Machine-learning estimates, not calculations

ML-r²SCAN+rVV10 run on Fm-3m CaF2(111) on R-3m NaInS2(10-11) finished: work of separation = 0.4 J/m²
ML-r²SCAN+rVV10 run on cubic LaMg(100) on top of cubic Cu3Au(100) finished: work of separation = 2.48 J/m²
ML-r²SCAN+rVV10 run on P63/mmc Er(0001) on R-3m Sr2NBr(10-14) (remark: this method failed a lab check: work of separation) finished: work of separation = 1.12 J/m²
ML-r²SCAN+rVV10 run on cubic ZnAl2O4(110) on top of orthorhombic LaInO3(100) finished: work of separation = 2.89 J/m²